Machine-learning estimates, not calculations

compound, space group, system, method, remark, result
monoclinic HfO2, -, boron substituting for hafnium paired with interstitial nitrogen, ML-estimated HSE06, -, energy released by the reaction B_Hf(+1) + N_i(+3) → B_Hf–N_i(+4) 3.05 eV
diamond, -, carbon vacancy paired with a Cl_i interstitial, ML-predicted HSE06, -, complex binding energy for total charge -2 6.95 eV
4H-SiC, -, nearest-neighbour configuration of In occupying one C site and Cu on the Si sublattice, surrogate HSE06, shallow levels aren't counted, thermodynamic 0/-1 level above the valence band 1.56 eV
monoclinic Ga2O3, -, nearest-neighbor pair of C on the O site and a B atom occupying a Ga site, ML-estimated HSE06, shallow levels aren't counted, thermodynamic charge transition level (+4/+2) from the valence band 2.38 eV
α-quartz SiO2, P3221, "interstitial K next to interstitial vanadium (V, which isn't a vacancy)", estimated HSE06 hybrid DFT, -, pairing energy for (K_i–vanadium_i)^{×} formed from K_i^{•} + vanadium_i′ (positive if bound) 2.12 eV
diamond cubic Si, Fd-3m, 1NN complex of Be at a site normally held by Si with the Na_i defect, ML-estimated HSE06, -, binding energy (positive if they attract) (Be_Si(-2) + Na_i(+1) → Be_Si–Na_i(-1)) 0.95 eV
zinc-blende BAs, -, Nb_i in the -1 charge state, surrogate r2SCAN, -, migration energy 2.51 eV
m-ZrO2, -, single As atom replacing Zr next to the W_Zr substitutional defect, ML-estimated HSE06, shallow levels aren't counted, transition level for +3/+1 relative to the VBM 2.84 eV
germanium, -, empty Ge lattice site and one C atom in an interstitial position side by side, ML-HSE06, shallow levels aren't counted, position of the 0/-1 level above the VBM 0.32 eV
wurtzite AlN, -, one Fe atom in place of a host Al atom next to one Si atom in place of a host Al atom, ML-predicted HSE06, -, binding energy with the Fermi level at the valence band's top -0.37 eV
orthorhombic Si2N2O, -, C_N substitution paired with a manganese atom occupying a silicon site, ML-estimated HSE06, -, defect-pair binding energy for C_N(0) + Mn_Si(0) → C_N–Mn_Si(0) 0.64 eV
WSe2, -, "interstitially diffusing Pd with charge 0, bulk 2H", ML-r2SCAN, -, kinetic barrier to long-range diffusion 0.99 eV
wurtzite GaN, -, substitutional Na on the Ga site directly beside Mg occupying one Ga site, estimated HSE06, -, binding energy (positive if they attract) (Fermi level at mid-gap) -0.7 eV
zinc-blende InP, -, Sn_In substitutional defect immediately neighbouring an interstitial N atom, ML-predicted HSE06, -, defect-pair binding energy for Sn_In(+1) + N_i(-1) → Sn_In–N_i(0) 0.68 eV
ZnS, F-43m, "Sc_int(+1), zinc-blende", ML-estimated HSE06, -, migration energy 1.18 eV
bixbyite In2O3, Ia-3, first-neighbour pair formed by the W_In substitutional defect and the Ag_In substitutional defect, estimated HSE06, shallow levels aren't counted, CBM-referenced depth of ε(+2/+1) 2.08 eV
HfZrO4, Pc, "interstitial copper diffusion, ordered ferroelectric, charge -1", estimated HSE06, -, hopping barrier for long-range diffusion 0.91 eV
Sc2O3, Ia-3, "Pd migration by the interstitial mechanism, bixbyite, charge +3", ML-predicted HSE06, -, migration barrier 1.84 eV
"SiGe, ordered as zinc blende (the real alloy is random)", -, Au on the Ge sublattice as a nearest neighbour of an empty Ge lattice site, ML-predicted HSE06, -, binding energy in the neutral charge state 0.91 eV
SnO, P4/nmm, "Fe migration by the interstitial mechanism, tetragonal, charge +2", ML-estimated r2SCAN, -, migration barrier 0.54 eV
alpha-Al2O3, -, one Mg atom in place of a host Al atom with Sn substituting for Al as its nearest neighbour, ML-estimated HSE06, shallow levels aren't counted, transition level above valence band (0/-2) 6.26 eV
cassiterite (SnO2), -, nearest-neighbour pair of S at a site normally held by O and Zr at a site normally held by Sn, ML-HSE06, -, binding energy for all-neutral constituents -0.09 eV
β-Si3N4, P63/m, substitutional P on the Si site directly beside substitutional Mn on the Si site, surrogate HSE06, -, binding energy for Mn_Si(-1) + P_Si(+1) → Mn_Si–P_Si(0) 0.98 eV
hexagonal La2O3, -, Ta_int^+1, surrogate r2SCAN, -, migration enthalpy 1.35 eV